Surrogate-model predictions

When a WSi2(001) (I4/mmm)/Ti3AlC(100) (Pm-3m) stack is calculated with ML-predicted r2SCAN+rVV10, the work of separation per unit area is 3.64 J m-2.
We ran ML-predicted r2SCAN+rVV10 on P-6m2 MoP(10-10) on R-3m NaHF2(01-12) (remark: this method failed a lab check: work of separation) and found that its work of separation per unit area is 0.19 J m-2.